Estimates, from a fitted model

In the case of Tl12Cd3SnI19Br, the room-temperature ML-estimated electron effective mass is 0.253 m₀.
The ML-estimated effective mass of ZnSn2S3 lies near 0.57 m_e.